Estimates, from a fitted model

For each compound: ML-estimated band gap [electron volts]; ML-estimated enthalpy of formation from the elements [eV/atom]; ML-estimated incompressibility [GPa]
SrMoSi0.75Ge0.25O5 | 1.41, -2.73, 110
Cr0.89Ru0.11O3 | 1.19, -1.48, 20
Cs3P0.95V0.05W3O13 | 3.18, -2.39, 57
Na2MnO3 | 1.92, -1.95, 90
Bi2MnP2O9 | 3.05, -2.10, 74
Al0.39In0.61N | 2.34, -0.66, 160
Sr0.04Ni0.96O | 3.67, -1.31, 190
LaAgGeSe4 | 1.93, -1.02, 39
BeS4SiSr | 4.27, -1.48, 48
Si2SO3 | 6.50, -2.57, 31
KB3Ta2S10 [I41/a] | 2.18, -0.85, 22
CaMn0.95Sc0.05Si | 0.61, -0.48, 61
LiCa2Nb3O10 | 3.77, -3.02, 110
LuWN3 | 2.05, -1.03, 100
InAs0.07Sb0.93 [F-43m, no. 216] | 0.17, -0.15, 48
In1.5Cu0.78Se2.22 | 1.15, -0.54, 48
ZnMn0.99Co0.01O3 [R-3, no. 148] | 2.05, -1.86, 200
Mn0.05Mg2.95P2 | 1.75, -0.81, 62
Sb6Se8CuI4 | 1.17, -0.26, 24
KLi2BiS3 | 2.02, -1.08, 23
Y1.8In0.2O3 | 5.37, -3.72, 150
Ag2MgI4 [P21, no. 4] | 3.51, -0.73, 14
NaCaB5O9 | 5.41, -2.78, 50
RbScGeO4 | 5.26, -2.75, 74
Sm2MnCd3Te7 | 1.08, -0.92, 39
K10Si4Hg4Se17 | 2.30, -0.95, 21
Na3Ta0.85V0.15Te4 | 1.43, -0.74, 14
Li2HfWO6 | 3.89, -2.78, 120
PrSCl | 2.94, -2.56, 66
Ba0.35Ca0.65MnO3 | 1.92, -2.57, 130
Ga0.9Cu1.1Se2.1 | 1.56, -0.56, 65
HgPdBr | 1.65, -0.44, 39